{"compound": "glassy Si0.8Mg0.2O1.1N0.47", "method": "ML-r2SCAN meta-GGA", "remark": "a learned potential made the glass", "static relative permittivity": 6.5}